Machine-learning estimates, not calculations

Calculations on Pm-3m TiIr3(100) on P42/mnm IrO2(110) with ML-predicted r²SCAN+rVV10 yield a work of separation of 4.2 J/m².

With ML-predicted r²SCAN+rVV10, we obtain for Pd3Sn (100) grown on body-centered cubic tungsten (110) a work of separation of 4.76 J/m².